Properties predicted by machine learning for known or invented materials (not first-principles results)

At the ML-r2SCAN level, BaTi2Co3 in P-3m1 shows a shear elastic modulus of 35.9 GPa.